Properties predicted by machine learning for materials that may not exist (not calculations).

Task: estimate the ML-r²SCAN+rVV10 result for amorphous 26Ga₂O₃·46.6ZnO·11In₂O₃·16.4WO₃ (remark: a learned potential made the glass).
Answer: mass density 5.92 g/cm3

Q: What does ML-r²SCAN+rVV10 give for amorphous 74.2SiO₂·17.6Al₂O₃·8.2Y₂O₃ (remark: a learned potential made the glass)?
A: The mass density is 2.85 g/cm3.

Q: What does ML-r²SCAN+rVV10 give for amorphous In17Si8Te75 (remark: a learned potential made the glass)?
A: The mass density is 5.43 g/cm3.

Q: What does ML-r²SCAN+rVV10 give for amorphous As49Ga39W12 oxide (remark: a learned potential made the glass)?
A: The mass density is 4.51 g/cm3.

Task: estimate the ML-r²SCAN+rVV10 result for amorphous 29.9Al₂O₃·36.4SiO₂·33.8HfO₂ (remark: a learned potential made the glass).
Answer: mass density 4.72 g/cm3

Task: estimate the ML-r²SCAN+rVV10 result for amorphous 69HfO₂·31SrO (remark: a learned potential made the glass).
Answer: mass density 7.76 g/cm3

Task: estimate the ML-r²SCAN+rVV10 result for amorphous 39.8Ta₂O₅·36.1TiO₂·10.5Bi₂O₃·13.5HfO₂ (remark: a learned potential made the glass).
Answer: mass density 7.29 g/cm3

Q: What does ML-r²SCAN+rVV10 give for amorphous 88HfO₂·12TiO₂ (remark: a learned potential made the glass)?
A: The mass density is 8.91 g/cm3.

Q: What does ML-r²SCAN+rVV10 give for amorphous 45.8ZnO·32.4SnO₂·11.7In₂O₃·10.1WO₃ (remark: a learned potential made the glass)?
A: The mass density is 6.48 g/cm3.

Q: What does ML-r²SCAN+rVV10 give for amorphous Se40Sn33Ta27 oxide (remark: a learned potential made the glass)?
A: The mass density is 5.80 g/cm3.

Q: What does ML-r²SCAN+rVV10 give for amorphous Ga₁₀Ge₁₁Te₇₉ (remark: a learned potential made the glass)?
A: The mass density is 5.48 g/cm3.

Q: What does ML-r²SCAN+rVV10 give for amorphous 70.4SiO₂·27.6MgO·2Al₂O₃ (remark: a learned potential made the glass)?
A: The mass density is 2.50 g/cm3.

Q: What does ML-r²SCAN+rVV10 give for amorphous 42.7Ta₂O₅·32.1SiO₂·9.9La₂O₃·15.3TiO₂ (remark: a learned potential made the glass)?
A: The mass density is 6.13 g/cm3.

Q: What does ML-r²SCAN+rVV10 give for amorphous Sr58Al24In13Hf5 oxide (remark: a learned potential made the glass)?
A: The mass density is 4.77 g/cm3.

Task: estimate the ML-r²SCAN+rVV10 result for amorphous 71.8SiO₂·14.7B₂O₃·13.5Y₂O₃ (remark: a learned potential made the glass).
Answer: mass density 2.89 g/cm3

Task: estimate the ML-r²SCAN+rVV10 result for amorphous Fe40Hf32La16Sc12 oxide (remark: a learned potential made the glass).
Answer: mass density 6.81 g/cm3